Machine-learning estimates, not calculations

crystal, symmetry, system, theory, remark, transition level above valence band (+1/0) [eV]
GaAs, -, calcium substituting for gallium next to vanadium at an interstitial site, ML-estimated HSE06, shallow levels aren't counted, 0.73
InGaZnO4, P2/m, "yttrium substituting for indium next to a gallium vacancy defect, an ordered alloy", estimated HSE06, shallow levels aren't counted, 0.63